film of Zr<sub>3</sub>La on a-ZrO<sub>2</sub> / ML-r²SCAN (remark: a learned potential made the glass; this method failed a lab check) / EWF: 3.61 eV
RhZr<sub>3</sub>N(010) surface in C2/m / ML-r²SCAN / surface formation energy: 1.93 J/m²
CsPSe<sub>3</sub> in C2/m / ML-r²SCAN and r²SCAN+rVV10 / ε<sub>∞</sub>: 4.84
Zn<sub>15</sub>TiMgSrSi<sub>9</sub>O<sub>45</sub> in C2/m / ML-r²SCAN / modulus of rigidity (G): 42.2 GPa
In0.875Al0.125As0.5625P0.4375/InAs0.625P0.375 on InP(001) / ML-HSE06 with spin–orbit coupling (remark: this method failed a lab check) / conduction band step from the first layer to the second layer: -0.20 eV
monolayer TiS<sub>3</sub> supported on PtTe / ML-r²SCAN+rVV10 with HSE06 band edges (remark: this method failed a lab check) / n-type SBH: 0.36 eV
SrGa<sub>2</sub>Te<sub>4</sub>(010)/InSe(0001) (P-6m2) interface / ML-r²SCAN+rVV10 with HSE06 band edges / valence band step from the substrate to the film: 1.25 eV
AgBSe<sub>2</sub> in I-42d / ML-r²SCANh (remark: without LO-TO splitting) / ω<sub>max</sub>(Γ): 588 cm⁻¹
CuPd(110)/PtSi(111) stack / ML-r²SCAN+rVV10 (remark: this method failed a lab check) / W<sub>sep</sub>: 3.18 J/m²
YAgSe2 in P212121, interstitial Se, in the growth that favours it most / ML-r²SCAN with HSE06 band edges (remark: further charges may be stable) / defect formation energy at mid-gap: 0.97 eV
non-crystalline (SiO<sub>2</sub>)<sub>0.96</sub>(MgO)<sub>0.04</sub> / ML-HSE06 (remark: a learned potential made the glass) / predicted E<sub>gap</sub> (incl. tail states): 6.13 eV
Ga<sub>5</sub>NbY<sub>2</sub> in I4/mmm / ML-r²SCAN / E<sub>f</sub>: -0.52 eV atom⁻¹
Ir<sub>2</sub>Si(001) on TaON(11-1) / ML-r²SCAN+rVV10 (remark: this method failed a lab check) / W<sub>sep</sub>: 1.98 J/m²
non-crystalline Mg<sub>0.56</sub>Si<sub>0.44</sub>O<sub>1.03</sub>N<sub>0.274</sub> / ML-HSE06 (remark: a learned potential made the glass) / predicted E<sub>gap</sub> (incl. tail states): 4.23 eV
pavonite (Bi<sub>3</sub>AgS<sub>5</sub>), (11-1)-oriented surface, from the bulk band edges / ML-r²SCAN / ionization energy: 4.97 eV
non-crystalline (ZrO<sub>2</sub>)<sub>0.655</sub>(Y<sub>2</sub>O<sub>3</sub>)<sub>0.149</sub>(HfO<sub>2</sub>)<sub>0.195</sub> / ML-r²SCAN with HSE06's shift (remark: a learned potential made the glass; this method failed a lab check) / predicted Tauc gap: 5.20 eV
HgCd<sub>3</sub>Rb<sub>2</sub>Fr<sub>2</sub>Te<sub>6</sub> in P-1 / ML-r²SCAN+rVV10 / modulus of rigidity (G): 7.3 GPa
B2CTe in R3m / ML-r²SCAN / ε<sub>∞</sub>: 9.5
Ta<sub>2</sub>MgO<sub>6</sub> in P4<sub>2</sub>/mnm / ML-HSE06 / ε<sub>∞</sub>: 4.31
film of largely disordered Zr<sub>3</sub>Ni on a-HfO<sub>2</sub> / ML-r²SCAN (remark: a learned potential made the glass) / rigid work of separation: 3.86 J/m²
In<sub>3</sub>Y<sub>5</sub>(10-10) surface in P6<sub>3</sub>/mcm / ML-r²SCAN / WF: 3.64 eV
Hg<sub>4</sub>AuSr(10-10) surface in P-6 / ML-r²SCAN / surface formation energy: 0.41 J/m²
non-crystalline Si<sub>20</sub>As<sub>10</sub>S<sub>70</sub> (at.%) / an ML model of a learned potential / density ρ: 1.95 g/cm³
SrCa2Rh9 in R-3m / ML-r²SCAN / E<sub>f</sub>: -0.28 eV atom⁻¹